Estimates, from a fitted model

For each compound: ML-estimated heat of formation [eV/atom]; ML-estimated volume modulus [GPa]; ML-estimated volume per atom [Å³]; ML-estimated thermal conductivity [W m⁻¹ K⁻¹]
NbAl₁.₁Au₀.₉, -0.43, 172, 16.44, 10.4
Ni₃Rh, -0.02, 201, 11.71, 86
NaClO, -1.13, 21.5, 18.45, 1.71
HgTiS₃, -0.93, 43.8, 21.2, 0.81
Rb₂ReBr₆, -1.23, 14.8, 32.5, 0.65
Ga₆Mg, -0.08, 56, 19.13, 32.1
Cs₂BeF₄, -3.32, 22.4, 19.83, 1.01
Mn₂SnIn, -0.08, 60, 18.77, 8.2